compound; functional; electron barrier [eV]
LiGaO2 (010)–Pt (111) interface; ML-r2SCAN+rVV10 with HSE06 band edges; 2.2
Re(0001) on CaWO4(112) (scheelite structure); ML-r2SCAN+rVV10 with HSE06 band edges; 1.4
zinc blende-structured SiC (110)–In (101) interface; ML-r2SCAN+rVV10 with HSE06 band edges; 0.6
Pb(001) on LiYF4(112) (scheelite structure); ML-r2SCAN+rVV10 with HSE06 band edges; 3.8
Pt(001) on KBr(110) (rock salt structure); ML-r2SCAN+rVV10 with HSE06 band edges; 2.7
Sn(100) on BaSO4(001) (baryte structure); ML-r2SCAN+rVV10 with HSE06 band edges; 4.2
WO3 (−101)–Ta (110) interface; ML-r2SCAN+rVV10 with HSE06 band edges; -0.1
corundum-structured Al2O3 (01−12)–CuPd (110) interface; ML-r2SCAN+rVV10 with HSE06 band edges; 4.5